Machine-learning estimates, not calculations

Cr₅B₃(112) [I4/mcm] on AlNbO₄(001) [C2/m] by ML-estimated r2SCAN+rVV10 (remark: this method failed a lab check: work of separation) => work of separation 1.7 J/m²
Y₃Ge₄(001) [Cmcm] on BaCu₂Se₂(100) [Pnma] by ML-estimated r2SCAN+rVV10 (remark: this method failed a lab check: work of separation) => work of separation 2.3 J/m²
Fm-3m Th(110) on Pnma YF3(010) by ML-estimated r2SCAN+rVV10 (remark: this method failed a lab check: work of separation) => work of separation 0.7 J/m²
Nb₅Si₃(110) [I4/mcm] on Ni₃Si(111) [Pm3̄m] by ML-estimated r2SCAN+rVV10 => work of separation 4 J/m²
Pb(001) in contact with ThO₂(111) by ML-estimated r2SCAN+rVV10 (remark: this method failed a lab check: a work of adhesion's change between two substrates) => work of separation 0.4 J/m²
SrMg₂As₂(0001) [P3̄m1] on PbTe(111) [Fm3̄m] by ML-estimated r2SCAN+rVV10 => work of separation 0.8 J/m²
AuZn(110) [Pm3̄m] on NiS(022̄1) [R3m] by ML-estimated r2SCAN+rVV10 => work of separation 1.5 J/m²
P3121 AlPO4(0001) on R-3 ZnTiO3(0001) by ML-estimated r2SCAN+rVV10 => work of separation 2 J/m²
Im-3m Ta(111) on P42/mnm RuO2(100) by ML-estimated r2SCAN+rVV10 => work of separation 6 J/m²
P-3m1 ZrTe2(0001) on I41/a SrZnF4(112) by ML-estimated r2SCAN+rVV10 (remark: this method failed a lab check: work of separation) => work of separation 0.3 J/m²
Sr₂NI(0001) [R3̄m] on YCuS₂(001) [Pnma] by ML-estimated r2SCAN+rVV10 => work of separation 1 J/m²
MoSi₂(001) [I4/mmm] on Pr(0001) [P6₃/mmc] by ML-estimated r2SCAN+rVV10 => work of separation 3.3 J/m²